## C38H32F2N2Si2 (P-1)
ML-r2SCAN+rVV10 results
conduction-band effective mass: 6.3 m_0

## Au2SiTe3 (Cc)
ML-r2SCAN+rVV10 results
conduction-band effective mass: 0.31 m_0

## NaTlBr4 (P212121)
ML-r2SCAN+rVV10 results
conduction-band effective mass: 0.61 m_0

## CsRbCu2Br6 (cesium rubidium copper bromide) (C2/c)
ML-r2SCAN+rVV10 results
conduction-band effective mass: 6.4 m_0

## Rb2CdBr2F2 (I4/mmm)
ML-r2SCAN+rVV10 results
conduction-band effective mass: 0.45 m_0

## Cs2Li2GeS4 (P-1)
ML-r2SCAN+rVV10 results
conduction-band effective mass: 0.91 m_0

## Rb4KBr5 (rubidium potassium bromide) (P21/c)
ML-r2SCAN+rVV10 results
conduction-band effective mass: 0.38 m_0

## FrV3O8 (francium vanadium oxide) (P21/c)
ML-r2SCAN+U results
conduction-band effective mass: 4.0 m_0

## BaNiCo2F8 (barium nickel cobalt fluoride) (P-1)
ML-r2SCAN+U results
conduction-band effective mass: 9.4 m_0

## Ca2Sc2O5 (calcium scandium oxide) (Fmmm)
ML-r2SCAN+U results
conduction-band effective mass: 0.86 m_0

## Rb2LiVCl6 (rubidium lithium vanadium chloride) (C2/m)
ML-r2SCAN+U results
conduction-band effective mass: 11.9 m_0

## Cs2Li2USe4 (cesium lithium uranium selenide) (C2/m)
ML-r2SCAN+rVV10 results
conduction-band effective mass: 8.1 m_0

## Rb4BeSb2 (rubidium beryllium antimonide) (R-3m)
ML-r2SCAN+rVV10 results
conduction-band effective mass: 0.263 m_0

## Rb2LiPS4 (P-1)
ML-r2SCAN+rVV10 results
conduction-band effective mass: 1.15 m_0

## Cd3Te2S (Cc)
ML-r2SCAN+rVV10 results
conduction-band effective mass: 0.115 m_0

## KAgZnCl5 (potassium silver zinc chloride) (C2/c)
ML-r2SCAN+rVV10 results
conduction-band effective mass: 4.0 m_0

## Ca2MnZn5Bi4S14 (C2)
ML-r2SCAN+rVV10 results
conduction-band effective mass: 0.73 m_0

## SrIn2F8 (strontium indium fluoride) (P2/c)
ML-r2SCAN+rVV10 results
conduction-band effective mass: 0.56 m_0

## C9H18B10 (P-1)
ML-r2SCAN+rVV10 results
conduction-band effective mass: 10.8 m_0

## C3H5BrNaN3S (P21/c)
ML-r2SCAN+rVV10 results
conduction-band effective mass: 5.3 m_0

## K2Y2USe6 (C2/m)
ML-r2SCAN+rVV10 results
conduction-band effective mass: 10.1 m_0

## Li3MnRb(PO4)2F2 (P-1)
ML-r2SCAN+U results
conduction-band effective mass: 11.0 m_0

## SrSnNa2Se2F2 (P4mm)
ML-r²SCAN results
conduction-band effective mass: 0.29 m_0

## Mg2Zn5GeSe9 (P1)
ML-r2SCAN+rVV10 results
conduction-band effective mass: 0.211 m_0